## tetragonal Ga₄Al₃Gd₆Yb (space group #140)
ML-r²SCAN results
incompressibility: 62 GPa